tetragonal HgCdZn2S4 (I-42m), Dy substituting for Cd (Dy_Cd)
functional: ML-DFT-HSE06
remark: further charges may be stable; 4f levels left out
transition level ε(+/0) measured from the VBM: 2.07 eV